orthorhombic La2S3O12 (space group Pna21, No. 33); ML-DFT-HSE06; heat of formation: -2.28 eV/atom
monoclinic PtTiP2O8 (space group P21/m, No. 11); ML-r2SCAN+U; rigidity modulus: 33.1 GPa
tetragonal PtNi2Pd (space group P4/mmm, No. 123); ML-DFT-r2SCAN; rigidity modulus: 85 GPa
WRu3Ga2 (space group Cmmm); ML-DFT-r2SCAN; estimated E_g: 0.00 eV
a-HfO2/CoHf interface; ML-DFT-r2SCAN (remark: a learned potential made the glass; this method failed a lab check); Φ_m,eff: 3.62 eV
tetragonal TeO2 (100)/hexagonal InGaO3 (10-12); ML-r2SCAN+rVV10 (remark: this method failed a lab check); work of separation per unit area: 0.96 J/m^2
trigonal AlInN2 (space group P3m1, No. 156), substitutional vanadium impurity at the In site; ML-r2SCAN with HSE06 band edges (remark: further charges may be stable); acceptor level (0/−) above E_v: 2.55 eV
tetragonal Hg4MgS5 (space group I-4m2, No. 119); ML-r2SCAN+rVV10; bulk modulus K: 61 GPa
tetragonal CuIrNi(111) (space group P4/nmm, No. 129); ML-DFT-r2SCAN; work function Φ: 5.08 eV
Ge0.96875Sn0.03125/Si0.96875Ge0.03125 on a (001) GaAs substrate; ML-HSE06 + SOC (remark: this method failed a lab check); electron barrier from Ge0.96875Sn0.03125 into Si0.96875Ge0.03125: -0.65 eV
tetragonal BeCu2SiS4 (space group I-4, No. 82), substitutional Mg impurity at the Si site (Mg_{Si}); ML-r2SCAN+rVV10 with HSE06 band edges (remark: further charges may be stable); acceptor level (0/−) above E_v: 0.44 eV
triclinic WGd2O6 (space group P-1, No. 2); ML-DFT-HSE06; estimated E_g: 4.39 eV